Properties predicted by machine learning for real and hypothetical materials (not first-principles results).

Formula & Space group & System & Functional & Remark & Result \\
\hline
In2Li2Se3S (102) & P21/c & - & ML-r2SCAN+rVV10 & - & valence band maximum below the vacuum level 6.01 eV \\
FeCuSi2O6 & C2/c & - & ML-r2SCAN+U & - & electron effective mass 21.0 m_0 \\
BaRa4O5 & I4/m & Vac_Ba, in the growth that favours it most & ML-r2SCAN with HSE06 band edges & further charges may be stable & defect formation energy E^f for a mid-gap Fermi level 0.10 eV \\
interface of GaAs with In0.1875Al0.8125As0.75Sb0.25 on a (001) In0.25Ga0.75As substrate & - & - & ML-HSE06+SOC & this method failed a lab check & valence band lineup (first layer measured from the second layer) 0.10 eV \\
AuGa on Ge(111) & - & - & ML-r2SCAN & - & interface energy 0.57 J/m^2 \\
SrRh6Sn6 & Immm & - & ML-r2SCAN & - & bare plasma frequency ω_pl 3.32 eV \\
CuBaO2 (010) & Cmcm & from the bulk band edges & ML-r2SCAN & - & valence band maximum below the vacuum level 2.73 eV \\
amorphous Zr84Si16 oxide & - & - & ML-r2SCAN & a learned potential made the glass & dielectric constant κ (static) 19.9 \\
RbNbAs2O8 (20-1) & C2/m & from the bulk band edges & ML-HSE06 & - & valence band maximum below the vacuum level 8.98 eV \\
Ti0.63Ta0.21Si0.16O2.1 glass & - & - & ML-r2SCAN+rVV10 & a learned potential made the glass & ΔE_f -3.17 eV per atom \\
crystalline Zr3W/amorphous Al2O3 stack & - & - & ML-r2SCAN & a learned potential made the glass & work per unit area to separate the interface without relaxation 3.87 J/m^2 \\
BaWO4(001) (scheelite type)–Cr(110) interface & - & - & ML-r2SCAN+rVV10 with HSE06 band edges & - & electron Schottky barrier 1.50 eV \\
Sr2BaO3 (0001) & P-3m1 & - & ML-r2SCAN & - & valence band maximum below the vacuum level 2.44 eV \\
Rb4SeS5 & Pmc21 & - & ML-HSE06 & - & clamped-ion dielectric permittivity ε(∞) 3.53 \\
InP(110)/Ta2B interface & - & - & ML-r2SCAN with HSE06 band edges & this method failed a lab check & electron Schottky barrier 0.29 eV \\
YbIn(110)/zinc-blende BeO(110) stack & - & - & ML-r2SCAN+rVV10 & this method failed a lab check & work of separation 0.90 J/m^2 \\
Pd2Sr2Ba & P4/mbm & - & ML-r2SCAN & - & estimated E_g 0.00 eV \\
RbLiCrO4 & P3m1 & Cr on O's site, in the growth that favours it most & ML-r2SCAN with HSE06 band edges & further charges may be stable & defect formation energy E^f for a mid-gap Fermi level 3.70 eV \\
ScMg2O3 (112) & Immm & - & an ML model of the study of adsorption in HSE06+D4 (starting from r2SCAN's structures) & - & oxygen adsorption energy E_ads at the HSE06-D4 level -2.21 eV \\
Bi3Mg3La & R-3 & Zr_La & ML-HSE06 & further charges may be stable & charge-state transition level (+1/0) referenced to the VBM 0.50 eV \\
Ba2GeS4 & P21 & - & ML-r2SCAN & - & electron effective mass 0.96 m_0 \\
NbFeSb(110) contacted by LaH2(111) & - & - & ML-r2SCAN+rVV10 with HSE06 band edges & this method failed a lab check & electron Schottky barrier 0.53 eV \\
CsC8Bi3 (010) & P21/m & - & ML-r2SCAN+rVV10 & - & work function φ 2.84 eV \\
Ti10Co2Pd2Rh & C2/m & (11-2) surface & ML-RPBE & - & RPBE ΔE_ads(*H) -0.96 eV \\
Gd3VAgTeO10 & Cmc21 & - & ML-r2SCAN & - & electron effective mass 2.38 m_0 \\
YSi(111) (CrB type)–Pt(111) interface & - & - & ML-r2SCAN+rVV10 & this method failed a lab check & work of separation 4.16 J/m^2 \\
Ta7LaO19 & Amm2 & Vac_O & ML-HSE06 & further charges may be stable & charge-state transition level (+1/0) referenced to the VBM 3.73 eV \\
MgHf3O & Pm-3m & (210) surface & ML-r2SCAN & - & specific surface energy 1.64 J/m^2 \\
amorphous Si43Ca22Ti19B16 oxide & - & - & ML-r2SCAN with HSE06's shift & a learned potential made the glass; this method failed a lab check & estimated Tauc band gap 4.60 eV \\
ZnHgAs4 & F222 & - & ML-HSE06 & - & estimated E_g 0.55 eV \\
Ga0.66Sn0.34O1.67 glass & - & - & ML-r2SCAN & a learned potential made the glass & dielectric constant κ (static) 12.8 \\
BeCd2S3 (010) & Cmc21 & from the bulk band edges & ML-HSE06 & - & valence band maximum below the vacuum level 6.73 eV \\